ML estimates for possibly hypothetical materials (not first-principles results):

[ML-r2SCAN+U] MgO2 (Pca2_1), (1 1 0) surface plane, from the bulk band edges: ionization potential = 6.13 eV
[ML-r²SCAN] BeZnGe2As4 (I-4): ε(0) = 13.4
[ML-G0W0 with spin-orbit coupling] HgZnSe2 (Cm): estimated band gap = 0.83 eV
[ML-r²SCAN] FeNi deposited on InAlAs2 (001): interfacial energy = 1.84 J m⁻²